Machine-learning estimates, not calculations

| Formula | Symmetry | System | Method | Remark | Result |
|---|---|---|---|---|---|
| bixbyite yttria | - | N-Nb pair (N_i–Nb_Y) | ML-estimated hybrid DFT (HSE06) | shallow levels aren't counted | (2+/3+) charge transition level above the VBM 1.77 eV |
| wurtzite gallium(III) nitride | - | P-La pair (P_N–La_Ga) | surrogate hybrid DFT (HSE06) | shallow levels aren't counted | (2+/4+) charge transition level above the VBM 0.21 eV |
| monoclinic gallium(III) oxide | - | N-Ga pair (N_O–Ga_O) | surrogate hybrid DFT (HSE06) | shallow levels aren't counted | (0/2+) charge transition level above the VBM 2.95 eV |
| HfZrO4 (HZO) | Pc, no. 7 | vacancy-K pair (Va_O–K_Zr), an ordered alloy | ML-estimated hybrid DFT (HSE06) | shallow levels aren't counted | (+/2+) charge transition level above the VBM 0.72 eV |
| MgO (magnesia) | Fm-3m, no. 225 | vacancy-Ca pair (Va_O–Ca_Mg) | ML-predicted hybrid DFT (HSE06) | shallow levels aren't counted | (0/+) charge transition level above the VBM 3.8 eV |
| 3C-gallium(III) phosphide | - | Mg-F pair (Mg_Ga–F_P) | ML-predicted hybrid DFT (HSE06) | shallow levels aren't counted | (-/0) charge transition level above the VBM 1.47 eV |
| 4H-silicon carbide | - | pair made of a vanadium interstitial defect and a vacant C site | estimated hybrid DFT (HSE06) | shallow levels aren't counted | (0/+) charge transition level above the VBM 1.85 eV |
| wurtzite aluminum nitride | - | Br-As pair (Br_N–As_N) | estimated hybrid DFT (HSE06) | shallow levels aren't counted | (0/2+) charge transition level above the VBM 4.26 eV |
| cubic zinc sulphide | - | Ti-Ag pair (Ti_Zn–Ag_Zn) | ML-predicted hybrid DFT (HSE06) | shallow levels aren't counted | (-/0) charge transition level above the VBM 2.54 eV |
| tetragonal rutile stannic oxide | - | vacancy-Si pair (Va_O–Si_O) | surrogate hybrid DFT (HSE06) | shallow levels aren't counted | (+/2+) charge transition level above the VBM 1.76 eV |
| alpha-aluminum oxide | R-3c, no. 167 | P-Fe pair (P_O–Fe_Al) | estimated hybrid DFT (HSE06) | shallow levels aren't counted | (2-/-) charge transition level above the VBM 5.24 eV |
| silicon-I | - | Mn-Mn pair (Mn_i–Mn_i) | estimated hybrid DFT (HSE06) | shallow levels aren't counted | (0/+) charge transition level above the VBM 0.87 eV |
| monoclinic zirconium dioxide | - | Li-Sr pair (Li_i–Sr_Zr) | ML-hybrid DFT (HSE06) | shallow levels aren't counted | (-/+) charge transition level above the VBM 1.16 eV |
| zinc-blende SiGe | F-43m, no. 216 | N-S pair (N_i–S_Si), an ordered alloy | ML-estimated hybrid DFT (HSE06) | shallow levels aren't counted | (-/+) charge transition level above the VBM 0.94 eV |
| ceria (cerium dioxide) | Fm-3m, no. 225 | P-Mg pair (P_Ce–Mg_Ce) | ML-hybrid DFT (HSE06) | shallow levels aren't counted | (2+/3+) charge transition level above the VBM 0.43 eV |
| polar orthorhombic hafnia | Pca21, no. 29 | Mn-N pair (Mn_i–N_O) | ML-estimated hybrid DFT (HSE06) | shallow levels aren't counted | (+/2+) charge transition level above the VBM 2.7 eV |
| α-calcium fluoride | - | vacancy-Ge pair (Va_F–Ge_Ca) | ML-predicted hybrid DFT (HSE06) | shallow levels aren't counted | (2-/-) charge transition level above the VBM 8.03 eV |
| hexagonal lanthana | P-3m1, no. 164 | Mo-Ca pair (Mo_La–Ca_La) | surrogate hybrid DFT (HSE06) | shallow levels aren't counted | (2-/-) charge transition level above the VBM 4.45 eV |
| cubic boron nitride | - | Y-S pair (Y_B–S_N) | surrogate hybrid DFT (HSE06) | shallow levels aren't counted | (-/0) charge transition level above the VBM 5.71 eV |
| wurtzite ZnO | P63mc | Mn on Zn's site next to interstitial Zn | surrogate hybrid DFT (HSE06) | shallow levels aren't counted | (+/2+) charge transition level above the VBM 2.15 eV |
| α-quartz GeO2 | P3121 | Fe on Ge's site next to Zn on Ge's site | ML-estimated hybrid DFT (HSE06) | shallow levels aren't counted | (+/2+) charge transition level above the VBM 0.18 eV |
| HfSiO4 | I41/amd | Al on Hf's site next to Be on Si's site | ML-estimated hybrid DFT (HSE06) | shallow levels aren't counted | (-/0) charge transition level above the VBM 1.2 eV |
| alpha-quartz SiO2 | P3221 | Cd on Si's site next to a vacancy of Si | estimated hybrid DFT (HSE06) | shallow levels aren't counted | (4-/3-) charge transition level above the VBM 5.94 eV |
| beta-silicon nitride | - | Be-Zn pair (Be_i–Zn_Si) | estimated hybrid DFT (HSE06) | shallow levels aren't counted | (2-/0) charge transition level above the VBM 4.85 eV |